# Approximate values from a learned model for known or invented materials (not simulated directly)

Crystal & Space group & Functional & Net magnetic moment [μB/atom] \\
\hline
Fe$_{4}$C & #178 & ML-DFT (r2SCAN) & 1.986 \\